ML-HSE06+D3 predicts that CuC2NH5P in P-1 has an enthalpy of formation of -0.11 eV/atom.

ML-r²SCAN+rVV10 gives CsAmSe$_2$ in R$\bar{3}$m, rhombohedral an enthalpy of formation of -1.77 eV/atom.